Output of a DFT surrogate for known or invented materials (not simulated directly):

When the interface between PdAs2 and Si(111), with Sn segregation is calculated with ML-r2SCAN with HSE06 band edges (remark: this method failed a lab check), the p-type SBH is 0.53 eV. We ran ML-r2SCAN with HSE06 band edges on Pt3Sn on GaAs(001) (remark: this method failed a lab check) and found that its p-type SBH is 0.54 eV. We ran ML-r2SCAN with HSE06 band edges on the interface between ScNi2 and 6H-SiC(0001) (remark: this method failed a lab check) and found that its p-type SBH is 1.75 eV. We ran ML-r2SCAN with HSE06 band edges on the interface between NbRh3 and 4H-SiC(000-1) (remark: this method failed a lab check) and found that its p-type SBH is 1.96 eV.